Cu5Al (space group P-62m) by ML-r2SCAN meta-GGA → interband ε$_2$ at 1.5 eV 14.3
ThRh$_3$Sn$_2$ (space group P6$_3$/mmc) by ML-r2SCAN meta-GGA → E$_{coh}$ (SOC) 5.32 eV/atom